A fitted model's guesses for known or invented materials

We ran ML-r2SCAN meta-GGA on LiPrAs<sub>2</sub> in Cmcm, orthorhombic and found that its minimum reflectance of the dip is 34.0 %.
We ran ML-r2SCAN with HSE06's shift on melt-quenched amorphous Si<sub>0.33</sub>Ca<sub>0.28</sub>B<sub>0.23</sub>Al<sub>0.16</sub>O<sub>x</sub>N<sub>y</sub> (N/(N+O) = 0.34) (remark: a learned potential made the glass; this method failed a lab check) and found that its RI at 633 nm is 1.742.
We ran ML-r2SCAN+rVV10 on C<sub>8</sub>H<sub>8</sub>Cl<sub>2</sub>O<sub>4</sub>Cd in Ccce, orthorhombic and found that its vibrational free energy at 298 K is 163 meV atom⁻¹.
When a LaS/diamond(100) Schottky contact is calculated with ML-r2SCAN with HSE06 band edges (remark: this method failed a lab check), the p-type SBH is 0.99 eV.
When Rb<sub>6</sub>SeI<sub>4</sub> in P4/mnc, tetragonal is calculated with ML-r2SCAN and r2SCAN+rVV10, the reflectivity below the band gap is 0.068.
When interstitial H in BiSbTe3 in P2/m is calculated with ML-r2SCAN+rVV10, against HSE06's band edges, the ionization energy of the deepest defect level, measured from the nearer band edge is 0.141 eV.
We ran ML-r2SCAN+rVV10 on Co<sub>2</sub>H<sub>14</sub>B<sub>2</sub>N<sub>2</sub> in P2<sub>1</sub>/c, monoclinic and found that its band gap pressure coefficient is -41 meV/GPa.
When CaGeSO<sub>6</sub> in P312, trigonal is calculated with ML-r2SCAN shifted to the HSE06 gap, the real part of the complex refractive index at 589 nm is 1.77.
We ran ML-r2SCAN meta-GGA on Mo<sub>3</sub>Al<sub>4</sub>B<sub>2</sub> in C2/m, monoclinic and found that its imaginary part of the dielectric constant due to interband transitions at 1 eV is 19.2.
We ran ML-r2SCAN+rVV10 on Ac<sub>10</sub>La<sub>15</sub>Bi<sub>5</sub>Se<sub>12</sub>O<sub>8</sub> in Pbcm, orthorhombic and found that its lowest free-carrier plasma energy is 0.85 eV.
When Na3NbS4 in Fdd2 is calculated with ML-r2SCAN meta-GGA, the estimated logarithmic volume derivative of the minimum direct bandgap is 0.83 eV.
When ZrF4 in C2/c is calculated with ML-r2SCAN meta-GGA, the E<sub>ZPE</sub> is 57.1 meV atom⁻¹.
We ran ML-r2SCAN+rVV10 on R-3m Bi(0001) on Fm-3m MgSe(100) and found that its closest atomic contact across the interface is 3.39 Å.
When BaLaAu<sub>2</sub>As<sub>2</sub> in P-3m1, trigonal is calculated with ML-r2SCAN meta-GGA, the E<sub>coh</sub> (SOC) is 4.32 eV per atom.
When V<sub>7</sub>Al<sub>45</sub> in C2/m, monoclinic is calculated with ML-r2SCAN meta-GGA, the V/N is 15.6 Å³ per atom.
When Rb2AsBr5 in #107 is calculated with ML-r2SCAN+rVV10, the longitudinal wave velocity is 2.41 km s⁻¹.